Surrogate-model predictions for materials that may not exist:

| compound | space group | case | method | remark | VBM depth below vacuum [eV] |
|---|---|---|---|---|---|
| CsCaBr₃ | P2₁/c, #14 | (010) face, from the bulk band edges | ML-r2SCAN+rVV10 | - | 6.88 |
| CaSnN2 | Fdd2 | (010) surface, from the bulk band edges | ML-DFT (r2SCAN) | - | 4.35 |
| K₂PaF₇ | C2/c, #15 | (110) face, from the bulk band edges | ML-DFT (r2SCAN) | - | 8.26 |
| BiPO₄ | C2/c, #15 | (100) face, from the bulk band edges | ML-DFT (r2SCAN) | - | 6.23 |
| TlHPO₃ | R3, #146 | (123̄2) face, from the bulk band edges | ML-DFT (r2SCAN) | - | 6.56 |
| Tm₃ScPd₂Se₈ | Pnnm, #58 | (110) face, from the bulk band edges | ML-DFT (r2SCAN) | 4f levels left out | 5.65 |
| Ti₂P₂Se₆ | R3̄, #148 | (0001) face, from the bulk band edges | ML-hybrid DFT (HSE06) | - | 5.86 |
| CsLuP₂O₇ | R3m, #160 | (0001) face, from the bulk band edges | ML-hybrid DFT (HSE06) | - | 6.08 |
| LaPtS | P2₁/c, #14 | (100) face, from the bulk band edges | ML-DFT (r2SCAN) | - | 4.26 |
| Mn4SnO8 | C2/m | (40-1) surface, from the bulk band edges | ML-hybrid DFT (HSE06) | - | 6.95 |
| C₆H₁₂EuZrO₁₂ | C2/c, #15 | (101̄) face, from the bulk band edges | ML-hybrid DFT (HSE06) | - | 7.18 |
| Cs₂K₄Mg₃Ti₃Te₁₂ | C2/c, #15 | (201̄) face, from the bulk band edges | ML-r2SCAN+rVV10 | - | 4.42 |
| Bi₃HoTe₂O₁₂ | C2/c, #15 | (100) face, from the bulk band edges | ML-hybrid DFT (HSE06) | 4f levels left out | 6.71 |
| Cu₂MgHfO₄ | C2/m, #12 | (112̄) face, from the bulk band edges | ML-r2SCAN+U | - | 4.89 |
| MgWN₂ | P6̄2m, #189 | (101̄1) face, from the bulk band edges | ML-hybrid DFT (HSE06) | - | 3.58 |
| FrSr₂Ta₃O₁₀ | P4/mmm, #123 | (100) face, from the bulk band edges | ML-DFT (r2SCAN) | - | 5.19 |
| CsGdMnSe₃ | Cmcm, #63 | (010) face, from the bulk band edges | ML-hybrid DFT (HSE06) | - | 3.53 |
| Tl2Ta6VCl18 | R-3 | (01-12) surface, from the bulk band edges | ML-hybrid DFT (HSE06) | - | 4.68 |
| C4H4BrCsN2O3 | P21/c | (011) surface, from the bulk band edges | ML-hybrid DFT (HSE06) | - | 6.64 |
| MgCrO4·11H2O | P-1 | (100) surface, from the bulk band edges | ML-hybrid DFT (HSE06) | - | 7.46 |
| NaZr2(AsO4)3 | R-3c | (11-20) surface, from the bulk band edges | ML-DFT (r2SCAN) | - | 8.32 |
| double perovskite Sc₂NiMnO₆ | - | (110) face, from the bulk band edges | ML-r2SCAN+U | - | 6.18 |
| MgNbF₆ | R3̄, #148 | (0001) face, from the bulk band edges | ML-DFT (r2SCAN) | - | 5.49 |
| BaSnN2 | P212121 | (101) surface, from the bulk band edges | ML-hybrid DFT (HSE06) | - | 3.44 |
| Gd₂O₂IBr | P4mm, #99 | (113) face, from the bulk band edges | ML-hybrid DFT (HSE06) | - | 6.69 |
| ZnRhScO₄ | R3m, #160 | (112̄0) face, from the bulk band edges | ML-DFT (r2SCAN) | - | 4.68 |
| Sr₂Te₂S₃O₃ | Pnma, #62 | (011) face, from the bulk band edges | ML-DFT (r2SCAN) | - | 5.52 |
| Ca₃In₅Ag₅Pb₂F₃₀ | C2/c, #15 | (221̄) face, from the bulk band edges | ML-DFT (r2SCAN) | - | 6.31 |
| MgO | F-43m | (100) surface, from the bulk band edges | ML-DFT (r2SCAN) | - | 5.64 |
| SrTaO₂N | Ima2, #46 | (110) face, from the bulk band edges | ML-DFT (r2SCAN) | - | 5.11 |
| Ag₂CdSiS₄ | I4̄2m, #121 | (101) face, from the bulk band edges | ML-hybrid DFT (HSE06) | - | 6.16 |
| Ba₈Co₅Ge₇O₂₈ | P1, #1 | (4̄12) face, from the bulk band edges | ML-r2SCAN+U+rVV10 | - | 5.29 |